About these data: all values are estimated by a machine-learned model of the named method and are neither calculated nor measured. Some random noise has been added.

For a layer of Sn(100) on a substrate of HfGeO4(001) (scheelite structure) with H at 2.1 atoms per nm² sandwiched between them (remark: not checked against measurements), the interfacial work of separation expected from ML-estimated r2SCAN is 0.16 J/m2.
In the ML-estimated HSE06 description of Si at a site normally held by Sb adjacent to interstitial C in GaSb, the binding energy (cost of moving the two defects far apart, all species neutral) is 1.6 eV.
For the 1NN complex of Mg at a site normally held by Si with a substitutional Ge atom in Si (remark: all defects neutral), we find the ML-estimated HSE06 binding energy to be about 0.5 eV.
Density functional theory with ML-estimated HSE06 puts the binding energy (drop in energy from two distant neutral defects to one neutral pair) for Ga substituting for Ge next to a substitutional O atom in Ge at 1.0 eV.
System: a vacancy left by a missing O atom as a nearest neighbour of Mn occupying one Ga site in Ga2O3 (C2/m); functional: ML-estimated HSE06; neutral complex binding energy: -0.1 eV.
In the case of the 1NN complex of the Fe-on-In substitution with Ba at a site normally held by Zn in crystalline InGaZnO4, with Ga and Zn ordered in rows, the neutral binding energy (referenced to the two isolated neutral defects, positive if pairing is favoured) from ML-estimated HSE06 is 1.1 eV.
ML-estimated r2SCAN predicts the segregation energy (best interface site versus semiconductor bulk, negative values favour pile-up) for an extra Sc atom between lattice sites placed at the PdBi2 (relaxed from COD 9012855)-on-SiGe(110) interface (remark: an idealized interface) to be -2.7 eV.
When the Ag(001)/IrO2(100) (rutile structure) junction incorporating O at a dose of 1.1e15 cm^-2 (remark: not checked against measurements) is treated with ML-estimated r2SCAN, the work of separation after relaxation is 2.13 J/m2.
